# Learned estimates of DFT results for real and hypothetical materials

With ML-r²SCAN, we obtain for Li5AlSe4 in P-42m, No. 111 an effective hole mass of 1.1 m0.
With ML-r²SCAN, we obtain for KLiNd2Mo4Se16 in C2/c, No. 15 an effective hole mass of 2.3 m0.
Calculations on Y(SH)S in P21/m with ML-r²SCAN yield an effective hole mass of 0.8 m0.
With ML-r2SCAN+rVV10, we obtain for SiO(SO3) in Pmc2_1, No. 26 an effective hole mass of 4 m0.
With ML-r2SCAN+U, we obtain for BaZnSb2O5 in Pnma, No. 62 an effective hole mass of 2.3 m0.
With ML-r2SCAN+U, we obtain for BaV3Y18O38 in I4_1/acd, No. 142 an effective hole mass of 6 m0.
Calculations on Li3Ca17Ti2Ga3O28 in P21/m with ML-r2SCAN+U yield an effective hole mass of 5 m0.
With ML-r²SCAN, we obtain for K3PdO2 in Pnnm, No. 58 an effective hole mass of 17 m0.
With ML-r²SCAN, we obtain for RbVO2(SeO4)·3H2O in P21 an effective hole mass of 24 m0.
Calculations on AgAuCdSiSe4 in I-4 with ML-r²SCAN yield an effective hole mass of 0.8 m0.
Calculations on K2ZnTaS4 in Fddd, No. 70 with ML-r2SCAN+rVV10 yield an effective hole mass of 6 m0.
With ML-r²SCAN, we obtain for Li4SrCu3F12 in Im-3 an effective hole mass of 30 m0.